compound & space group & theory & spin-orbit-induced spin splitting in the valence band [meV] \\
\hline
orthorhombic Ba$_2$ClO$_4$P & Pbcm & ML-r2SCAN + SOC & 0.0 \\
trigonal CuNO$_6$Ta & P$\bar{3}$1c & ML-r2SCAN + SOC & 0.0 \\
tetragonal AgCl$_4$H$_2$K & I422 & ML-r2SCAN + SOC & 2.9 \\
monoclinic C$_3$H$_3$BrN$_2$ & P2$_1$/c & ML-r2SCAN + SOC & 0.0 \\
triclinic C$_{22}$H$_{15}$Cl$_2$O$_6$As & P1 & ML-r2SCAN + SOC & 0.1 \\
tetragonal TlRbMgCl$_6$ (thallium rubidium magnesium chloride) & P4$_2$nm & ML-r2SCAN + SOC & 0.6 \\
KInCr2O8 & R-3 & ML-r2SCAN + SOC & 0.0 \\
triclinic C$_8$H$_{11}$Cl$_2$NCdSe & P$\bar{1}$ & ML-r2SCAN + SOC & 0.0 \\